Surrogate-model predictions

distorted antiperovskite Ca$_3$AsN(100)/tetragonal ZnF$_2$(110) stack; estimated r²SCAN+rVV10; work of separation W$_{sep}$: 1.29 J/m2